Surrogate-model predictions

ML-HSE06 predicts that C on Hf's site next to interstitial Li in monoclinic HfO2 in P21/c (remark: shallow levels aren't counted) has a (5−/3−) charge transition level above the VBM of 5.5 eV.
surrogate HSE06 gives the (Te_O + Cu_i) complex in ordered Hf0.5Zr0.5O2 in Pc (an ordered alloy) (remark: shallow levels aren't counted) a (2+/4+) charge transition level above the VBM of 1.62 eV.
surrogate HSE06 predicts that the (Cl_O + S_O) complex in bixbyite In2O3 (remark: shallow levels aren't counted) has a (3+/5+) charge transition level above the VBM of 0.56 eV.
ML-estimated r2SCAN gives migration of the La_Sc–Vac_Sc pair in bixbyite Sc2O3 (3- charge state) a migration barrier of 2.79 eV.
surrogate HSE06 gives the (In_Al + Li_Al) complex in AlN a pair binding energy for (In_Al-Li_Al)[+] formed from In_Al[0] + Li_Al[+] (positive = bound) of 0.05 eV.
ML-HSE06 gives the (In_Si + O_N) complex in beta-Si3N4 (remark: shallow levels aren't counted) a (2−/0) charge transition level below the CBM of 1.21 eV.
surrogate r2SCAN gives migration of the Hf_Si–Vac_Si pair in Si (1+ charge state) a migration barrier of 2.48 eV.
estimated HSE06 predicts that In on Ga's site next to interstitial Na in wurtzite GaN in P63mc has a pair binding energy for EF at midgap (positive = bound) of 0.07 eV.
ML-predicted HSE06 predicts that the (Be_Cu + Cl_O) complex in Cu2O in Pn-3m (remark: shallow levels aren't counted) has a (0/+) charge transition level above the VBM of 0.46 eV.
ML-predicted HSE06 predicts that the (Ga_C + Cu_i) complex in diamond (C) has a pair binding energy for (Ga_C-Cu_i)[−] formed from Ga_C[−] + Cu_i[0] (positive = bound) of 0.34 eV.
surrogate HSE06 predicts that the (Ga_C + Lu_C) complex in 3C-SiC in F-43m has a pair binding energy for neutral pair from neutral constituents (positive = bound) of 1.52 eV.
estimated HSE06 gives the (Ag_Si + Ge_Si) complex in low quartz (SiO2) (remark: shallow levels aren't counted) a (0/+) charge transition level below the CBM of 7.15 eV.